Surrogate-model predictions

compound  method  remark  ideal work of separation [J m-2]
Ti(0001)/YTaO$_{4}$(−111) stack  ML-predicted r2SCAN+rVV10  this method failed a lab check: a work of adhesion's change between two substrates  2.45
tetragonal AuI(001) with an orthorhombic CaCl$_{2}$(110) overlayer  ML-predicted r2SCAN+rVV10  -  0.19
P63/mmc CaIn2P2(0001) on P42/nmc HfO2(100)  ML-predicted r2SCAN+rVV10  -  0.88
tetragonal PbBrF(001) with a tetragonal GeO$_{2}$(100) overlayer  ML-predicted r2SCAN+rVV10  -  0.2
I-4 Cu2ZnSnS4(001) on P63mc ZnO(11-20)  ML-predicted r2SCAN+rVV10  -  1.28
cubic SrO(100) with a rhombohedral LaAlO$_{3}$(10-14) overlayer  ML-predicted r2SCAN+rVV10  -  0.85
orthorhombic Ba$_{2}$PdF$_{6}$(100) with a tetragonal Mn$_{3}$Ga(001) overlayer  ML-predicted r2SCAN+rVV10  this method failed a lab check: work of separation  1.28
hexagonal V$_{2}$AlC(0001) with a tetragonal Pd$_{4}$Se(110) overlayer  ML-predicted r2SCAN+rVV10  -  5.09
cubic LaTe(100) with a hexagonal Hf(0001) overlayer  ML-predicted r2SCAN+rVV10  -  1.78
orthorhombic ZrSi$_{2}$(010) with a cubic La(111) overlayer  ML-predicted r2SCAN+rVV10  -  3.31
RuAl(110)/KMgF$_{3}$(110) stack  ML-predicted r2SCAN+rVV10  this method failed a lab check: a work of adhesion's change between two substrates  0.56
Fm-3m Ir(111) on P63/mmc BaAgSb(0001)  ML-predicted r2SCAN+rVV10  this method failed a lab check: work of separation  1.14
TiSi$_{2}$(010) [Fddd] with a cubic ScPd$_{3}$(111) overlayer  ML-predicted r2SCAN+rVV10  -  3.32
cubic InTe(110) with a hexagonal Ta$_{2}$GaC(0001) overlayer  ML-predicted r2SCAN+rVV10  -  2.62
rhombohedral RbErO$_{2}$(10-14) with an orthorhombic NiGe(001) overlayer  ML-predicted r2SCAN+rVV10  this method failed a lab check: work of separation  1.13
trigonal Ta$_{2}$C(01-11) with a cubic VRh$_{3}$(110) overlayer  ML-predicted r2SCAN+rVV10  -  4.34
Im-3m Fe(111) on P-3m1 BaMg2Sb2(0001)  ML-predicted r2SCAN+rVV10  this method failed a lab check: work of separation  1.95
cubic Mo(100) with a tetragonal Ta$_{4}$N$_{5}$(001) overlayer  ML-predicted r2SCAN+rVV10  -  4.33
cubic TlCl(100) with a cubic Pd(100) overlayer  ML-predicted r2SCAN+rVV10  this method failed a lab check: work of separation  0.94
hexagonal Y$_{5}$Si$_{3}$(10-10) with a hexagonal LiPd(10-10) overlayer  ML-predicted r2SCAN+rVV10  -  3.04
Pm-3m YZn(110) on P6/mmm YB2(10-11)  ML-predicted r2SCAN+rVV10  -  2.21
orthorhombic HfSi(210) with a tetragonal Hf$_{3}$Si$_{2}$(100) overlayer  ML-predicted r2SCAN+rVV10  -  3.1
tetragonal Cu$_{2}$HgGeS$_{4}$(110) with an orthorhombic YF$_{3}$(010) overlayer  ML-predicted r2SCAN+rVV10  -  0.26
Ru(0001)/HfSi$_{2}$(101) stack  ML-predicted r2SCAN+rVV10  this method has passed no lab check, and failed one on pairs that react  4.31